Machine-learning estimates for real and hypothetical materials:

ML-HSE predicts that a (010)-oriented TlBiTiO₄ surface (space group No. 14) (from the bulk band edges) has an E_vac − E_VBM of 5.84 eV.

ML-r²SCAN gives a (010)-oriented AuVO₄ surface (space group No. 63) (from the bulk band edges) an E_vac − E_VBM of 8.36 eV.

ML-r²SCAN gives a (101̄)-oriented LaHfSbO₆ surface (space group No. 13) (from the bulk band edges) an E_vac − E_VBM of 6.98 eV.

ML-HSE predicts that a (101̄)-oriented BaMoF₅ surface (space group No. 15) (from the bulk band edges) has an E_vac − E_VBM of 5.82 eV.

ML-r²SCAN gives a (101̄2)-oriented CdAl₂Se₂O₈ surface (space group No. 147) (from the bulk band edges) an E_vac − E_VBM of 7.60 eV.

ML-r²SCAN gives a (012)-oriented CaAs₂Se₄ surface (space group No. 7) (from the bulk band edges) an E_vac − E_VBM of 5.47 eV.

ML-HSE gives a (110)-oriented Ga₄SnO₇ surface (space group No. 31) (from the bulk band edges) an E_vac − E_VBM of 7.43 eV.

ML-r²SCAN gives a (100)-oriented In₃TlP₄ surface (space group No. 215) (from the bulk band edges) an E_vac − E_VBM of 4.93 eV.

ML-HSE predicts that a (001)-oriented surface of Pr₂GeO₄(CN₂) (space group No. 2) (from the bulk band edges) (remark: 4f levels left out) has an E_vac − E_VBM of 6.15 eV.

ML-r²SCAN gives a (110)-oriented chalcopyrite BeGeAs₂ surface (from the bulk band edges) an E_vac − E_VBM of 5.16 eV.

ML-HSE predicts that a (110)-oriented Zn₃CrN₄ surface (space group No. 215) (from the bulk band edges) has an E_vac − E_VBM of 6.05 eV.

ML-r2SCAN+U predicts that a (011̄2)-oriented 1:2 ordered perovskite Ba₃NiNb₂O₉ surface (from the bulk band edges) has an E_vac − E_VBM of 5.69 eV.

ML-r2SCAN+rVV10 predicts that the (001) surface of Cd2AuGaSe4 (space group I-42m) (from the bulk band edges) has an E_vac − E_VBM of 5.21 eV.

ML-r²SCAN gives the (010) surface of LiAlGeSiN4 (space group Pc) (from the bulk band edges) an E_vac − E_VBM of 6.02 eV.

ML-HSE predicts that a (123̄2)-oriented Ca₃(AsO₄)₂ surface (space group No. 166) (from the bulk band edges) has an E_vac − E_VBM of 8.12 eV.

ML-HSE predicts that the (10-11) surface of Li3P (space group P63/mmc) (from the bulk band edges) has an E_vac − E_VBM of 3.24 eV.

ML-HSE predicts that a (111̄)-oriented ZrScO₄ surface (space group No. 13) (from the bulk band edges) has an E_vac − E_VBM of 7.67 eV.

ML-HSE predicts that a (001)-oriented K₂BaMnV₂O₈ surface (space group No. 2) (from the bulk band edges) has an E_vac − E_VBM of 4.70 eV.

ML-r²SCAN gives a (011̄5)-oriented Mn₂AlCr₃Se₈ surface (space group No. 166) (from the bulk band edges) an E_vac − E_VBM of 5.79 eV.

ML-r²SCAN predicts that the (1-31) surface of BaFe2GeSe6 (space group P-1) (from the bulk band edges) has an E_vac − E_VBM of 5.51 eV.

ML-r²SCAN gives the (010) surface of In2UMoO8 (space group Cmmm) (from the bulk band edges) an E_vac − E_VBM of 5.98 eV.

ML-r²SCAN predicts that the (001) surface of ZnScInSe3 (space group Cmcm) (from the bulk band edges) has an E_vac − E_VBM of 5.14 eV.

ML-HSE predicts that a (021)-oriented Ca₂V₂O₇ surface (space group No. 43) (from the bulk band edges) has an E_vac − E_VBM of 8.49 eV.

ML-r²SCAN gives the (0001) surface of MoN2 (space group P-6m2) (from the bulk band edges) an E_vac − E_VBM of 6.83 eV.

ML-HSE predicts that a (100)-oriented AgHg₂InS₄ surface (space group No. 121) (from the bulk band edges) has an E_vac − E_VBM of 6.30 eV.

ML-HSE predicts that a (100)-oriented FeNbO₄ surface (space group No. 12) (from the bulk band edges) has an E_vac − E_VBM of 10.18 eV.

ML-r2SCAN+rVV10 predicts that the (111) surface of CuCdBe2AlTe5 (space group P1) (from the bulk band edges) has an E_vac − E_VBM of 5.12 eV.

ML-HSE predicts that a (100)-oriented BiRh₇S₁₂ surface (space group No. 14) (from the bulk band edges) has an E_vac − E_VBM of 5.53 eV.

ML-r²SCAN predicts that a (001)-oriented KNaWO₂F₄ surface (space group No. 129) (from the bulk band edges) has an E_vac − E_VBM of 7.61 eV.

ML-r2SCAN+rVV10 predicts that a (101)-oriented CdGa₂GeAs₄ surface (space group No. 121) (from the bulk band edges) has an E_vac − E_VBM of 4.83 eV.

ML-HSE predicts that a (001)-oriented double perovskite NaLa₂OsO₆ surface (from the bulk band edges) has an E_vac − E_VBM of 3.45 eV.

ML-HSE predicts that a (110)-oriented cubic double perovskite Sr₂ZnWO₆ surface (from the bulk band edges) has an E_vac − E_VBM of 7.26 eV.